All values below are estimates from a machine-learned model of what the named method would give, not calculations or measurements. Some random noise has been added.

Going by ML-estimated hybrid DFT (HSE06), the binding energy (energy released on pairing) for neutral defects for a substitutional copper impurity paired with a cobalt interstitial (Cu(Si)–Coᵢ) in silicon should be about 1.7 eV.
In this work, the binding energy of the complex (> 0 is attractive) for neutral pair from neutral constituents for interstitial Al next to interstitial Cu in zinc-blende SiGe (F-43m, an ordered alloy) at the ML-estimated hybrid DFT (HSE06) level is 0.8 eV.
In the case of the Te_Ge–Cuᵢ complex in Ge, the pairing energy (positive if bound) for neutral pair from neutral constituents from ML-estimated hybrid DFT (HSE06) is about 0.5 eV.
We consider one zinc atom in an interstitial position attached to a vacancy decorated with three Ge on adjacent substitutional sites in diamond cubic Si (Fd-3m) (remark: all defects neutral), for which the ML-estimated hybrid DFT (HSE06) interstitial-to-cluster binding energy is 4.75 eV.
What does ML-estimated hybrid DFT (HSE06) give for the E$_{bind}$ (neutral defects, energy cost of separating the pair) of P incorporated on the Ge sublattice next to a B interstitial defect (P$_{Ge}$–B$_{i}$) in zinc-blende SiGe (an ordered alloy)? 1.90 eV.
System: the Nb_Ge-Pt_i complex in zinc-blende GeSi (F-43m, compositionally ordered alloy); functional: ML-estimated hybrid DFT (HSE06); Eb for neutral pair from neutral constituents (isolated defects minus complex): 3.02 eV.
According to ML-estimated hybrid DFT (HSE06), the interstitial trapping energy (energy before capture minus energy after, neutral charge states throughout) for an interstitial palladium atom attached to the vacancy-centred B4V cluster in diamond-cubic Ge equals about 2.93 eV.
We consider C on Ge's site next to interstitial S in zinc-blende SiGe (F-43m, an ordered alloy), for which the ML-estimated hybrid DFT (HSE06) pairing energy for neutral pair from neutral constituents (positive means attraction) is 1.1 eV.
ML-estimated hybrid DFT (HSE06) association energy (> 0 is attractive) for neutral defects for the B(i)–Al(i) center in zinc-blende SiGe (an ordered alloy): 2.00 eV.
We report the ML-estimated hybrid DFT (HSE06) E<sub>b</sub> (> 0 is attractive) for neutral pair from neutral constituents for a defect pair of a H interstitial and a substitutional C dopant in diamond-cubic Ge (#227) as about 1.5 eV.
When a cluster of three Sb substituted next to a vacancy in α-germanium (remark: all defects neutral) is treated with ML-estimated hybrid DFT (HSE06), the total vacancy-dopant binding energy is 4.3 eV.
